Estimates, from a fitted model

For each compound: ML-estimated Youngs modulus [GPa]; ML-estimated melting point [kelvins]
Zr0.0108Ti0.5292Ta0.38Cr0.08C is 491, 3100
V0.33Fe0.67 is 237, 1700
Zn0.4Ni0.6O is 203, 1900
Nd2Se2O7 (#138) is 102, 1400
Cr3AgN is 244, 1500
Ge0.9Ga0.1 is 97, 750
Sr0.96Ba0.04H2O2 is 49.8, 1000
CsRbMo2H4N2O6 (P21) is 25.7, 770
TiCdSb2Pt2 (F-43m) is 114, 1300
Fe7Pt6 is 236, 1800
Pr2TlNi2 is 73, 1200
Te3Ga0.01Ge0.99Cu2 is 55, 900
Ti0.54Ta0.22V0.24Pt0.01C0.99 is 478, 3000
Y2CdSi2 is 147, 1800
ZrSn is 136, 1900
SrTiSi2O7 is 155, 1700
Mn0.86Fe0.14NiGe is 159, 1200
Ti0.54Ta0.22V0.24C0.92N0.08 is 474, 2800
Cu0.43Au0.57 (#225) is 97, 1200
Cd2Si is 83, 850
Sc0.58V0.42N0.83O0.15 is 299, 2300
Sr3Y2MoO9 is 167, 2200
Zr3Sn3Nb2N2 (#225) is 181, 1900
LaTaZrNbSeC5 is 250, 2500